Surrogate-model predictions

{"compound": "P2_13 RuSi(100)/Pnma SrGd2O4(001)", "method": "ML-estimated r2SCAN+rVV10", "ideal work of separation [J m⁻²]": 1.5}